Rough figures, taken from calculations and perturbed at random

Crystal; Space group; System; Method; Remark; Result
HfSiO4; I41/amd; N on O's site next to Ti on Hf's site; approximate HSE06; "N_O–Ti_Hf(+5) may not be converged; the host may rearrange around N_O–Ti_Hf(+5); N_O(+5) may not be converged; the host may rearrange around N_O(+5)"; complex binding energy, N_O(+5) + Ti_Hf(0) → N_O–Ti_Hf(+5) 0.34 eV
InGaZnO4; P2/m; Al replacing a Ga atom paired with Zn replacing a Ga atom, an ordered alloy; approximate HSE06; -; binding energy (positive if they attract) (between neutral defects) -0.27 eV
Hf0.5Zr0.5O2 in hafnia's polar orthorhombic form, with Hf and Zr in alternate (001) planes; -; Y at a site normally held by Zr and one Y atom in place of a host Hf atom on neighbouring sites; approximate HSE06; -; energy gain upon Y_Hf(-1) + Y_Zr(-1) → Y_Hf–Y_Zr(-2) 0.3 eV
β-Si3N4; -; Si on N's site next to Ti on Si's site; approximate HSE06; "some electrons of Si_N–Ti_Si(-4) may be the host's own; Si_N–Ti_Si(-4) may not be converged"; binding energy (positive if they attract) (Si_N(-1) + Ti_Si(-2) + e⁻ → Si_N–Ti_Si(-4)) 0.14 eV
B4 ZnO; -; single Zn vacancy and Ag at a site normally held by Zn on neighbouring sites; approximate HSE06; -; stabilization energy of the pair in Ag_Zn(0) + v_Zn(+1) → Ag_Zn–v_Zn(+1) 0.73 eV
m-ZrO2; -; nearest-neighbor pair of Nb replacing a Zr atom and C substituting for O; approximate HSE06; "C_O–Nb_Zr(+7) may not be converged; C_O(+6) may not be converged"; binding energy (positive if they attract) (C_O(+6) + Nb_Zr(+1) → C_O–Nb_Zr(+7)) -0.98 eV
zinc-blende GaAs; -; nearest-neighbour configuration of the As vacancy and Ga substituting for As; approximate HSE06; "Ga_As–v_As can rearrange into a lower defect; v_As can rearrange into a lower defect"; energy released by the reaction Ga_As(+1) + v_As(+1) → Ga_As–v_As(+2) 0.65 eV
monoclinic Ga2O3; -; Zn occupying one Ga site with an interstitial H atom as its nearest neighbour; approximate HSE06; -; binding energy of the neutral pair 4.27 eV